Values estimated by a neural network for possibly hypothetical materials:

When the interchange of one Ca atom and one Ga atom in Ca5Sc8Ga12O35 (Cm) (charge: 0) is calculated with ML-r²SCAN, the defect formation energy E_form of a closely spaced antisite pair is 1.76 eV.
When the interchange of one Sb atom and one Fe atom in Sb3FeO7 (P2_1) (charge: 0) is calculated with ML-r2SCAN+U, the defect formation energy E_form of a closely spaced antisite pair is 1.07 eV.
We ran ML-r²SCAN on the interchange of one I atom and one Pb atom in iodopyromorphite (Pb5(PO4)3I) (charge: 0) and found that its defect formation energy E_form of a closely spaced antisite pair is 3.93 eV.
We ran ML-r²SCAN on the interchange of one In atom and one Sn atom in In4Sn3Te12 (P1) (charge: 0) and found that its defect formation energy E_form of a closely spaced antisite pair is 0.03 eV.
We ran ML-r²SCAN on Ag and La on each other's sites in La2Cu4Si3AgO14 (Cmce) (charge: 0) and found that its defect formation energy E_form of a closely spaced antisite pair is 1.67 eV.
When the interchange of one La atom and one Sr atom in SrLaON (Pbcm) (charge: 0) is calculated with ML-r²SCAN, the defect formation energy E_form of a closely spaced antisite pair is 0.08 eV.
When the interchange of one Sn atom and one Be atom in La7Be2Sn10SbP2 (P6_3/mcm) (charge: 0) is calculated with ML-r2SCAN+rVV10, the defect formation energy E_form of a closely spaced antisite pair is 1.55 eV.
When the interchange of one Se atom and one Y atom in Y2Se5O13 (P-1) (charge: 0) is calculated with ML-r²SCAN, the defect formation energy E_form of a closely spaced antisite pair is 2.32 eV.
When Fe and In on each other's sites in Sr4Fe3InO12 (Im-3m) (charge: 0) is calculated with ML-r2SCAN+U, the defect formation energy E_form of a closely spaced antisite pair is 0.57 eV.
When As and Y on each other's sites in LaY2As2 (I4/mmm) (charge: 0) is calculated with ML-r²SCAN, the defect formation energy E_form of a closely spaced antisite pair is 4.74 eV.
We ran ML-r2SCAN+rVV10 on the interchange of one P atom and one In atom in In4P2Te3 (Imm2) (charge: 0) and found that its defect formation energy E_form of a closely spaced antisite pair is 2.09 eV.
We ran ML-r²SCAN on Sn and Pt on each other's sites in Pt3SnO8 (Immm) (charge: 0) and found that its defect formation energy E_form of a closely spaced antisite pair is -0.14 eV.
When the interchange of one Th atom and one U atom in Cs2ThU3O12 (R-3m) (charge: 0) is calculated with ML-r²SCAN, the defect formation energy E_form of a closely spaced antisite pair is 1.63 eV.
When the interchange of one Pu atom and one Tl atom in TlPu2O6 (P312) (charge: 0) is calculated with ML-r2SCAN+U, the defect formation energy E_form of a closely spaced antisite pair is 1.19 eV.
When the interchange of one Ge atom and one Zn atom in CaZn2Ge2 (I4/mmm) (charge: 0) is calculated with ML-r²SCAN, the defect formation energy E_form of a closely spaced antisite pair is 0.71 eV.
When Sn and Al on each other's sites in MgAl3SnN5 (P21) (charge: 0) is calculated with ML-r²SCAN, the defect formation energy E_form of a closely spaced antisite pair is 1.12 eV.
When the interchange of one O atom and one I atom in LaBiO2I2 (P4mm) (charge: 0) is calculated with ML-r²SCAN, the defect formation energy E_form of a closely spaced antisite pair is 3.52 eV.
When the interchange of one Ge atom and one Zn atom in Tb2Zn6Ge3 (P-62m) (charge: 0) is calculated with ML-r²SCAN, the defect formation energy E_form of a closely spaced antisite pair is 1.03 eV.
We ran ML-r²SCAN on B and S on each other's sites in B2SO6 (P21/c) (charge: 0) and found that its defect formation energy E_form of a closely spaced antisite pair is 2.50 eV.
We ran ML-r2SCAN+rVV10 on the interchange of one Bi atom and one Pr atom in Cs4Pr3BiSe8 (R-3m) (charge: 0) and found that its defect formation energy E_form of a closely spaced antisite pair is 0.04 eV.
When the interchange of one Ag atom and one Zr atom in Zr3AgC (Pm-3m) (charge: 0) is calculated with ML-r²SCAN, the defect formation energy E_form of a closely spaced antisite pair is 3.30 eV.
When the interchange of one Zn atom and one Sn atom in Zn2Sn2As3P (C2) (charge: 0) is calculated with ML-r²SCAN, the defect formation energy E_form of a closely spaced antisite pair is 0.63 eV.
When Y and Zn on each other's sites in SrY2Al6Zn6 (Pmm2) (charge: 0) is calculated with ML-r²SCAN, the defect formation energy E_form of a closely spaced antisite pair is 2.41 eV.
When the interchange of one As atom and one Cr atom in tetragonal antiperovskite Cr3AsN (charge: 0) is calculated with ML-r²SCAN, the defect formation energy E_form of a closely spaced antisite pair is 4.03 eV.